These calculated values have been blurred a little, so none is exact

rutile GeO2, interstitial N diffusion, 1- charge state by approximate hybrid DFT (HSE06) → 3D migration energy barrier E_m 2.64 eV
fluorite-type CaF2, interstitial Be diffusion, 2+ charge state by approximate DFT (r2SCAN) → 3D migration energy barrier E_m 0.91 eV
diamond-cubic Ge, interstitial O diffusion, neutral charge state by approximate DFT (r2SCAN) (remark: At the highest saddle the closed shell isn't the lowest electronic state) → 3D migration energy barrier E_m 2.19 eV
zinc-blende GaAs in F-43m, S on As's site next to a vacancy of As by approximate hybrid DFT (HSE06) (remark: S_As–v_As(-1) can rearrange into a lower defect; the host may rearrange around S_As–v_As(-1); S_As–v_As can rearrange into a lower defect; v_As can rearrange into a lower defect) → association energy (positive = bound) for S_As¹⁺ + v_As¹⁻ + e⁻ -> (S_As–v_As)¹⁻ 0.33 eV
O4SiZr in No. 141, N_O–Al_Si complex by approximate hybrid DFT (HSE06) (remark: Al_Si–N_O(+4) has rearranged away from the named sites) → E_CBM - E(4+/3+) 5.17 eV
sapphire (Al2O3), Ti_Al–Ca_Al complex by approximate hybrid DFT (HSE06) → E(1+/0) - E_VBM 0.31 eV
wurtzite AlN in No. 186, S_N–Ge_Al complex by approximate hybrid DFT (HSE06) → E(1-/2-) - E_VBM 5.38 eV
2H-Se2W, P_Se–Mo_W complex by approximate hybrid DFT (HSE06) → association energy (positive = bound) for neutral defects 0.09 eV
hexagonal La2O3, Y_La–N_O complex by approximate hybrid DFT (HSE06) (remark: the host may rearrange around N_O–Y_La(+2)) → E_CBM - E(2+/0) 3.11 eV
monoclinic HfO2 in No. 14, Sr_Hf–C_O complex by approximate hybrid DFT (HSE06) (remark: the host may rearrange around C_O–Sr_Hf(+1)) → E(1+/1-) - E_VBM 2.75 eV
4H-SiC in P63mc, Be on Si's site next to Ti on Si's site by approximate hybrid DFT (HSE06) → E_CBM - E(1-/2-) 2.16 eV
diamond cubic Si in Fd-3m, As on Si's site next to interstitial Si by approximate hybrid DFT (HSE06) (remark: As_Si–Si_i(0) has rearranged away from the named sites) → association energy (positive = bound) for As_Si¹⁺ + Si_i¹⁻ -> (As_Si–Si_i)⁰ 0.45 eV